ML estimates for real and hypothetical materials (not simulated directly).

| formula | symmetry | system | method | remark | result |
|---|---|---|---|---|---|
| Cr1 Mg2 Pt9 | P4/mmm | - | ML-r2SCAN | - | longitudinal sound speed 4.43 km/s |
| Fe1 La3 Si4 Y2 | P-4m2 | - | ML-r2SCAN | - | formation energy with spin-orbit coupling -0.67 eV/atom |
| Au5 Ga3 | Pmm2 | - | ML-r2SCAN | - | states at Fermi level with spin-orbit coupling 0.280 per eV per atom |
| As3 Pd2 Y3 | Cmcm | - | ML-r2SCAN+rVV10 | - | lowest plasmon 15.8 eV |
| Rb4Ti2(PO4)F9 | P21/c | - | ML-r2SCAN | - | distance to the next valence band 0.000 eV |
| Ca2Mg2GeSi | P4mm | La on Ca's site | ML-r2SCAN with HSE06 band edges | further charges may be stable | transition level below conduction band (+1/0) 0.02 eV |
| Ga2 Hg1 Se2 Te2 | P1 | - | ML-r2SCAN+rVV10 | - | widest phonon gap 16 cm-1 |
| B2 Fe1 Hf1 Mo1 | I-4m2 | - | ML-r2SCAN | - | elastic constant (C66) 219.9 GPa |
| Sr3PbF8 | I4/mmm | - | ML-r2SCAN shifted to the HSE06 gap | - | Abbe number 61.2 |
| Al1 Ti1 Zr1 | P63/mmc | - | ML-r2SCAN | - | interband ε2 (1.25 eV) 24.5 |
| Mg3Sb2(0001) [P-3m1]/Y2MoO6(100) [C2/c] interface | - | - | ML-r2SCAN+rVV10 | - | interface dipole -0.60 eV |
| In0.3125Ga0.6875As0.5625P0.4375/AlAs0.75P0.25 on GaAs(001) | - | - | ML-HSE06 + spin-orbit coupling | - | predicted first layer's gap 1.38 eV |